compound; space group; system; functional; remark; result
SnCaCs2Cl6; R3, no. 146; -; ML-r²SCAN+rVV10; -; electron effective mass m* 1.15 m₀
TcBa2NaO6; Fm-3m, no. 225; -; ML-r²SCAN; -; elastic shear modulus 48.9 GPa
SmTbGe2S2O5; I4/mmm, no. 139; -; ML-r²SCAN; -; electron effective mass m* 0.39 m₀
a-SiO2/a-HfO2 interface with Bi–Ge oxide interlayer (cation ratio 50:50); -; -; ML-r²SCAN; "a learned potential made the glass; this method failed a lab check; the HfO2 is largely crystalline"; change in threshold voltage -0.489 V
PtBa2Sb3; Fmmm, no. 69; -; ML-r²SCAN+rVV10; -; elastic shear modulus 20.5 GPa
(102) Bi2Mg3EuK4Sb2 surface; P2, no. 3; -; ML-r²SCAN; -; surface energy σ 0.34 J/m^2
NbLaBr3; R-3, no. 148; -; ML-HSE06; -; ε(0) 9.5
W5Si3(110) (I4/mcm) deposited on Al2O3(100) (C2/m); -; -; ML-r²SCAN+rVV10; this method failed a lab check; work of separation W_sep 0.84 J/m^2
ScAl2CON; R-3m; -; ML-HSE06; -; ε∞ 6.08
Ag2ZnSnS4(001) (I-42m) deposited on K2SnCl6(110) (Fm-3m), coincidence cell 2; -; -; ML-r²SCAN+rVV10; this method failed a lab check; work of separation W_sep 0.24 J/m^2
ZrBeSr2S5; Cmc21, no. 36; -; ML-r²SCAN; -; ε(0) 22.5
Zr dissolved in Ag at 400 K; -; -; ML-r²SCAN; -; Gibbs free energy of grain boundary segregation -0.19 eV
amorphous 43.5Bi2O3·38.7SiO2·17.7Al2O3; -; -; ML-r²SCAN; a learned potential made the glass; static dielectric constant 15.9
(1-10) Ra2I3F13 surface; P-1, no. 2; -; ML-r²SCAN; -; surface energy σ 0.20 J/m^2
amorphous Si74Y14Ta12 oxynitride with 17% N; -; -; an ML model of a learned potential; -; mass per unit volume 3.47 g/cc
NiTeSe2; R-3m, no. 166; -; ML-r²SCAN+D4; -; K0 62 GPa
BL TaPdTe3; -; -; ML-r²SCAN+rVV10; this method failed a lab check; ideal work of separation 0.366 J/m^2
(31-1) IrSnTe4 surface; C2/m, no. 12; -; ML-r²SCAN; -; ΔE_ads(OOH) at the r²SCAN level 3.82 eV
SiGe; P21/m; (10-1) surface; ML-r²SCAN; -; ionization potential 4.86 eV
ZrDyGe4; P6/mmm, no. 191; -; ML-r²SCAN; -; resistivity ρ at 300 K 26.1 μΩ cm
ZrSi(010) (Cmcm) deposited on NaErS2(10-14) (R-3m); -; -; ML-r²SCAN+rVV10; this method failed a lab check; work of separation W_sep 0.75 J/m^2
(110) HfPoO4 surface; Ccce, no. 68; -; ML-r²SCAN; -; ionization potential 6.17 eV
MgMnGa2Mo2O8; P2; -; ML-r²SCAN, quasi-harmonic to first order; -; mean linear thermal expansion coefficient at 300 K from r2SCAN 5.6 10⁻⁶/K
(100) Pt7PbNi16O24 surface; Amm2, no. 38; -; ML-r²SCAN; -; surface energy σ 1.15 J/m^2